Properties predicted by machine learning for real and hypothetical materials.

crystal, method, remark, result
junction between In0.375Al0.375Ga0.25As and GaAsSb (Sb content 37.5%) (substrate: InP(001)), ML-HSE06+SOC, this method failed a lab check, ΔEv (In0.375Al0.375Ga0.25As relative to GaAs0.625Sb0.375) -0.52 eV
junction between ZnSe and AlAs (substrate: In0.625Ga0.375P(001)), ML-HSE06+SOC, this method failed a lab check, ΔEv (ZnSe relative to AlAs) -0.45 eV